A fitted model's guesses for known or invented materials.

[ML-r2SCAN] amorphous hafnium silicon aluminum oxynitride (Si/(Hf+Si+Al) = 0.28, Al/(Hf+Si+Al) = 0.24, N/(N+O) = 0.56) (remark: a learned potential made the glass): zero-frequency dielectric constant = 15.9